Surrogate-model predictions

We ran estimated r²SCAN+rVV10 on HfSi(110) [Pnma]/Na2O(110) [Fm-3m] (remark: this method failed a lab check: work of separation) and found that its work of interfacial separation is 2.11 J m⁻². We ran estimated r²SCAN+rVV10 on ScNbO4(110) [P2/c]/C(100) [Fd-3m] and found that its work of interfacial separation is 1.09 J m⁻².